{"compound": "Tc3Ti deposited on HfO2", "method": "ML-r2SCAN", "remark": "a learned potential made the glass", "work of separation with slabs frozen at the interface geometry [J/m^2]": 3.01}
{"compound": "NaCl-type NaI (311) surface", "method": "ML-r2SCAN", "surface formation energy [J/m^2]": 0.19}
{"compound": "rhombohedral YCrMo2O7", "space_group": "R3c", "method": "ML-HSE06", "ε_inf": 5.87}
{"compound": "CuZn2AlS4", "space_group": "I-42m", "system": "at 300 K", "method": "ML-r2SCAN", "lattice thermal conductivity without isotope scattering [W/m-K]": 12.1}
{"compound": "monoclinic Li2Hf6O13", "space_group": "C2/m", "method": "ML-r²SCANh", "ε(0)": 14.2}
{"compound": "monoclinic CuNiCoSnS4 (101) surface", "space_group": "P21", "method": "ML-r²SCAN+rVV10", "ionization potential [eV]": 5.35}
{"compound": "Ni(111) on KMgF3(110) (cubic perovskite structure)", "method": "ML-r²SCAN+rVV10", "remark": "this method failed a lab check", "work of interfacial separation per unit area [J/m^2]": 0.62}
{"compound": "I41/amd Sn(110) on Pnnm OsP2(010)", "method": "ML-r²SCAN+rVV10", "remark": "this method failed a lab check", "interface separation energy [J/m^2]": 1.62}
{"compound": "cubic AlGa3As4", "space_group": "P-43m", "system": "V_Al⁰ center, Al-rich", "method": "ML-r²SCAN+rVV10", "defect formation energy [eV]": 4.26}
{"compound": "C", "space_group": "P63/mmc", "system": "dilute Ru solute", "method": "ML-r²SCAN+rVV10", "enthalpy of dissolution of the solute from its elemental form [eV]": 5.32}
{"compound": "HfIr3 on AlGaAs2(110)", "method": "ML-r2SCAN", "energy per unit interface area [J/m^2]": 0.73}
{"compound": "amorphous Ta57Pb43 oxide", "method": "ML-r²SCAN+rVV10", "remark": "a learned potential made the glass", "E_form [eV atom⁻¹]": -2.53}